These calculated values have been blurred a little, so none is exact.

For reference, the approximate r²SCAN upper bound on the migration barrier (in all three dimensions) for Vac_S-mediated Cl_S diffusion in bulk 2H-WS2 (P63/mmc, singly positive) (remark: At the highest saddle the closed shell isn't the lowest electronic state) is 5.4 eV.
Question: For vacancy-mediated vanadium diffusion on the Ti sublattice in C54 TiSi2 (Fddd), what is the upper bound on the migration barrier (in all three dimensions) in approximate r²SCAN? Answer: about 4.2 eV.
System: B diffusing interstitially in ordered crystalline ZnGaInO4 (P2/m, triply positive); functional: approximate r²SCAN; upper bound on the migration barrier (within the (0 0 1) plane): 0.8 eV.
Result for La diffusing interstitially in ordered crystalline ZnGaInO4 (P2/m, triply positive) (remark: In r2SCAN another form that isn't compact lies up to 0.5 eV below the one that the barrier counts from), approximate r²SCAN level, upper bound on the migration barrier (within the (1 0 -1) plane): about 2.5 eV.
With the approximate r²SCAN functional, the upper bound on the migration barrier (within the (0 0 1) plane) for Si diffusing interstitially in ordered crystalline ZnGaInO4 (P2/m, net charge +4) (remark: In r2SCAN a form with the displaced host atom further from the guest, or the host further rearranged, lies up to 0.4 eV below the lowest compact form) works out to about 2.63 eV.
What does approximate r²SCAN give for the upper bound on the migration barrier (in all three dimensions) of vanadium diffusing interstitially in rutile GeO2 (P42/mnm, triply positive, unpaired electrons: 2)? about 0.93 eV.
Approximate r²SCAN | Sb diffusing interstitially in rhombohedral TaLiO3 (R3c, triply positive) | upper bound on the migration barrier (in all three dimensions) | 4.52 eV
Within the approximate r²SCAN approximation, the upper bound on the migration barrier (in all three dimensions) for F diffusing interstitially in monoclinic HfO2 (P21/c, singly positive) (remark: The r2SCAN search in 96 sites also met a path whose top is at only about 1.8 eV; At the highest saddle the closed shell isn't the lowest electronic state; If the spin changes on the way, to 2 unpaired electrons, the barrier in r2SCAN could be as low as 1.86 eV; If the spin changes on the way, to 2 unpaired electrons, the barrier in HSE06 could be as low as 2.31 eV) takes the value about 3.17 eV.
For the upper bound on the migration barrier (in all three dimensions) of La diffusing interstitially in ordered zinc-blende GaInAs2 (P-4m2, triply positive), approximate r²SCAN yields about 0.78 eV.
The approximate r²SCAN number for the upper bound on the migration barrier (in all three dimensions) of Ru migration by the interstitial mechanism in GeO2 (P42/mnm, rutile, charge +2) is about 2.56 eV.
The approximate r²SCAN functional places the upper bound on the migration barrier (in all three dimensions) for W diffusing interstitially in β-Ga2O3 (C2/m, net charge +6) (remark: r2SCAN's barrier changed by +0.30 eV from the smaller supercell to the larger, so it may not be converged in the cell's size; The r2SCAN search in 90 sites also met a path whose top is at only about 1.7 eV) at about 4.75 eV.
According to approximate r²SCAN, the upper bound on the migration barrier (in all three dimensions) for He diffusing interstitially in monoclinic HfO2 (P21/c, net charge 0) equals about 3.46 eV.
System: Ga migration by the vacancy mechanism in TiSi2 (Fddd, C54, on Ti's site, paired with a vacancy of Ti); functional: approximate r²SCAN; upper bound on the migration barrier (in all three dimensions): 4.14 eV.
Note on Al migration by the interstitial mechanism in Ga2O3 (C2/m, β-phase, charge +3): upper bound on the migration barrier (in all three dimensions) with approximate r²SCAN is 1.50 eV.
What does approximate r²SCAN give for the upper bound on the migration barrier (within the (0 1 0) plane) of P diffusing interstitially in ordered ferroelectric ZrHfO4 (Pc, singly negative)? 1.27 eV.
What does approximate r²SCAN give for the upper bound on the migration barrier (in all three dimensions) of Zn diffusing interstitially in rutile GeO2 (P42/mnm, doubly positive)? 2.0 eV.
Based on approximate r²SCAN, the upper bound on the migration barrier (in all three dimensions) for S diffusing interstitially in wurtzite BeO (P63mc, doubly positive) is estimated at about 1.49 eV.
